# Approximate values from a learned model for materials that may not exist (not simulated directly)

Compound, Symmetry, Method, Estimated band gap [eV]
orthorhombic Co3La3Mg2Y4, "Cmcm, orthorhombic", ML-r²SCAN, 0.0
tetragonal Cu2S4SiZn, "I-4, tetragonal", ML-r²SCAN+rVV10, 2.0